Surrogate-model predictions

Within ML-estimated r2SCAN+rVV10, P4/mmm MnPt(110) on R32 Ni3S2(10-11) is found to have a work of separation W$_{sep}$ of 2.19 J m-2.
Pnnm NiSb2(101) on Fm-3m Ni(100) was studied in ML-estimated r2SCAN+rVV10, where its work of separation W$_{sep}$ equals 2.55 J m-2.
Ag$_{2}$O$_{3}$(010)/MgGeN$_{2}$(010) was studied in ML-estimated r2SCAN+rVV10, where its work of separation W$_{sep}$ equals 2.57 J m-2.
Within ML-estimated r2SCAN+rVV10, TaNi$_{2}$(110)/BeSiN$_{2}$(010) (remark: this method failed a lab check: work of separation) is found to have a work of separation W$_{sep}$ of 2.83 J m-2.
Within ML-estimated r2SCAN+rVV10, Sb(0001)/LiCl(100) (remark: this method failed a lab check: work of separation) is found to have a work of separation W$_{sep}$ of 0.26 J m-2.
Within ML-estimated r2SCAN+rVV10, Ta$_{3}$N$_{5}$(001)/RbTmO$_{2}$(10$\bar{1}$4) is found to have a work of separation W$_{sep}$ of 1.34 J m-2.
Within ML-estimated r2SCAN+rVV10, AuZn(110)/Nb$_{3}$B$_{4}$(001) is found to have a work of separation W$_{sep}$ of 3.3 J m-2.
Within ML-estimated r2SCAN+rVV10, P63/mmc Tm(0001) on Pbcn W2C(101) is found to have a work of separation W$_{sep}$ of 4.3 J m-2.
TaN(10$\bar{1}$1) (P$\bar{6}$2m)/ZrIr$_{3}$(110) was studied in ML-estimated r2SCAN+rVV10, where its work of separation W$_{sep}$ equals 4.11 J m-2.
NbTe$_{4}$(110)/Ta$_{3}$S$_{2}$(010) was studied in ML-estimated r2SCAN+rVV10, where its work of separation W$_{sep}$ equals 0.26 J m-2.
Ni$_{3}$Ge(111)/BaNbO$_{3}$(111) was studied in ML-estimated r2SCAN+rVV10, where its work of separation W$_{sep}$ equals 2.98 J m-2.
Within ML-estimated r2SCAN+rVV10, Ta$_{4}$AlC$_{3}$(0001)/ZnSe(111)A (remark: this method failed a lab check: work of separation) is found to have a work of separation W$_{sep}$ of 2.11 J m-2.
Within ML-estimated r2SCAN+rVV10, HfRu(110)/Mo$_{2}$GaC(0001) is found to have a work of separation W$_{sep}$ of 5.3 J m-2.
TmIn$_{3}$(110)/FePt(001) was studied in ML-estimated r2SCAN+rVV10, where its work of separation W$_{sep}$ equals 3 J m-2.
Within ML-estimated r2SCAN+rVV10, Rh(111)/trigonal SiO$_{2}$(01$\bar{1}$1) (remark: this method failed a lab check: work of separation) is found to have a work of separation W$_{sep}$ of 1.85 J m-2.
cubic CdS(111)A/UO$_{2}$F$_{2}$(0001) was studied in ML-estimated r2SCAN+rVV10, where its work of separation W$_{sep}$ equals 0.31 J m-2.
SrAl$_{4}$O$_{7}$(100)/MgF$_{2}$(101) was studied in ML-estimated r2SCAN+rVV10, where its work of separation W$_{sep}$ equals 0.92 J m-2.
BaZnO$_{2}$(10$\bar{1}$2)/InGaO$_{3}$(11$\bar{2}$0) was studied in ML-estimated r2SCAN+rVV10, where its work of separation W$_{sep}$ equals 2.04 J m-2.
Pca21 ZrO2(100) on Cmcm Ca3VN3(100) was studied in ML-estimated r2SCAN+rVV10, where its work of separation W$_{sep}$ equals 1.41 J m-2.
Within ML-estimated r2SCAN+rVV10, Ir(111)/Ca$_{4}$P$_{2}$O(110) (remark: this method failed a lab check: work of separation) is found to have a work of separation W$_{sep}$ of 1.44 J m-2.
TiTe$_{2}$(0001)/BP(111)A was studied in ML-estimated r2SCAN+rVV10 (remark: this method failed a lab check: work of separation), where its work of separation W$_{sep}$ equals 0.6 J m-2.
I4/mmm MoSi2(110) on P63/mmc La(0001) was studied in ML-estimated r2SCAN+rVV10, where its work of separation W$_{sep}$ equals 2.94 J m-2.
Within ML-estimated r2SCAN+rVV10, Lu(0001)/Pb(111) is found to have a work of separation W$_{sep}$ of 2.25 J m-2.
Within ML-estimated r2SCAN+rVV10, P6/mmm SrPd5(0001) on Pm-3m YMg(111) is found to have a work of separation W$_{sep}$ of 5.05 J m-2.
Within ML-estimated r2SCAN+rVV10, Mo$_{2}$N(001)/InGaSb$_{2}$(100) [zincblende (110)] (remark: this method failed a lab check: work of separation) is found to have a work of separation W$_{sep}$ of 1.6 J m-2.
Within ML-estimated r2SCAN+rVV10, CaI$_{2}$(0001)/RbSmSe$_{2}$(0001) is found to have a work of separation W$_{sep}$ of 0.18 J m-2.
Within ML-estimated r2SCAN+rVV10, Pd(111)/BaO-terminated BaZrO$_{3}$(001) (remark: this method failed a lab check: a work of adhesion's change between two substrates) is found to have a work of separation W$_{sep}$ of 1.03 J m-2.
Within ML-estimated r2SCAN+rVV10, P63mc ZnO(10-10) on Fd-3m Si(100) is found to have a work of separation W$_{sep}$ of 1.6 J m-2.
BaMoO$_{3}$(100)/Ni$_{2}$B(101) was studied in ML-estimated r2SCAN+rVV10, where its work of separation W$_{sep}$ equals 2.29 J m-2.
MgPSe$_{3}$(0001)/Bi$_{2}$Se$_{3}$(0001) was studied in ML-estimated r2SCAN+rVV10, where its work of separation W$_{sep}$ equals 0.22 J m-2.
Within ML-estimated r2SCAN+rVV10, R-3m Ba2NF(10-14) on Pnma SrHfO3(101) is found to have a work of separation W$_{sep}$ of 2.55 J m-2.
Pd$_{4}$Se(100)/Ti$_{5}$Te$_{4}$(100) was studied in ML-estimated r2SCAN+rVV10, where its work of separation W$_{sep}$ equals 2.15 J m-2.